Note: every value here is a machine-learned estimate of the named method's result; none was calculated or measured. Some random noise has been added.

The interfacial dopant segregation energy obtained with ML-predicted DFT (r2SCAN) for interstitial Mo sitting between the TiAl (L10) film and the Si(111) surface (remark: an idealized interface) is -2.8 eV.
Result for the Cr_i defect sitting between the Y (hcp) film and the Ge(111) surface (remark: an idealized interface), ML-predicted DFT (r2SCAN) level, segregation energy (best interface site versus semiconductor bulk, negative values favour pile-up): -3.3 eV.
Q: What is the ML-predicted DFT (r2SCAN) interface segregation energy (lowest-energy interface site minus semiconductor bulk site) for an extra Ti atom between lattice sites sitting between the Y5Ge3 film and the Ge(111) surface (remark: an idealized interface)? A: -2.80 eV.
The short answer is that the ML-predicted DFT (r2SCAN) interfacial segregation energy (energy at the preferred interface site, taking the semiconductor interior as zero) for one Ag atom in an interstitial position at the interface that Si(001) forms with Ag3Sn (remark: an idealized interface) is -2.56 eV.
The interfacial segregation energy (energy at the preferred interface site, taking the semiconductor interior as zero) obtained with ML-predicted DFT (r2SCAN) for Ge on the Si sublattice placed at the NiGa-on-Si(001) interface (remark: an idealized interface) is 0.30 eV.
Within ML-predicted DFT (r2SCAN), the segregation energy (dopant energy at the best interface site minus that inside the semiconductor) for the a-Ti0.6Zn0.4O1.6/SiGe(001) heterointerface hosting one Sc atom in an interstitial position (remark: an idealized interface; a learned potential made the glass) comes to -4.7 eV.
We report the ML-predicted DFT (r2SCAN) minimum segregation energy (interface minus semiconductor interior, at the most favourable site) for the Cd/Si(110) heterointerface hosting a single Ni interstitial (remark: an idealized interface) as -0.3 eV.
What does ML-predicted DFT (r2SCAN) give for the interface segregation energy of a-Dy0.6Hf0.4O1.7 on SiGe3(001) with Al at an interstitial site at the interface (remark: an idealized interface; a learned potential made the glass)? -7.4 eV.
For reference, the ML-predicted DFT (r2SCAN) interface segregation energy (referenced to the dopant inside the semiconductor, negative if the best interface site attracts it) for PtZn on Si(001) with a substitutional Mg atom at the interface (remark: an idealized interface) is -3.4 eV.
The segregation energy (dopant energy at the best interface site minus that inside the semiconductor) obtained with ML-predicted DFT (r2SCAN) for the Ge-on-Si substitution at the interface between Rh2Sn and Si(111) (remark: an idealized interface) is 0.1 eV.
The table lists the ML-predicted DFT (r2SCAN) energy of segregation (dopant at the optimal interface site minus dopant in the semiconductor) for the Zn_i defect at the boundary between SiGe(001) and a film of Al (remark: an idealized interface) as about -2.14 eV.
The ML-predicted DFT (r2SCAN) functional places the bulk-to-interface transfer energy (dopant energy at the best interface site minus that in the semiconductor) for the Sb_Si substitutional defect at the buried interface of a-Sc0.9Hf0.1O1.55-covered Si(001) (remark: an idealized interface; a learned potential made the glass) at -0.3 eV.
